Formula & Symmetry & System & Method & Result \\
\hline
Ca7MgGe3O14 & P-3m1 & at 300 K & ML-DFT (r2SCAN) & lattice contribution to thermal conductivity in the isotopically pure limit 2.94 W/(m K) \\
H$_{19}$C$_{19}$N$_{3}$ & P1 & at 300 K & ML-DFT (r2SCAN) & lattice contribution to thermal conductivity in the isotopically pure limit 1.59 W/(m K) \\
SrSnGeO$_{5}$ & P-1 & temperature: 300 & ML-DFT (r2SCAN) & average LTC at 300 K excluding isotope scattering, from r2SCAN Boltzmann transport calculations 3.8 W/(m K) \\
LuBiMoO6 & P21/m & at 300 K & ML-DFT (r2SCAN) & lattice contribution to thermal conductivity in the isotopically pure limit 1.77 W/(m K) \\